Properties predicted by machine learning for materials that may not exist (not first-principles results)

With ML-r2SCAN+rVV10, we obtain for Fm-3m LiCl(100) on P3221 SiO2(10-10) (remark: this method failed a lab check) an interfacial work of separation of 1.36 J m-2.
With ML-r2SCAN+rVV10, we obtain for the Cu₂CdGeTe₄(001) (I-42m)/BaAu₂P₄(001) (Fddd) interface (remark: this method failed a lab check) an interfacial work of separation of 0.74 J m-2.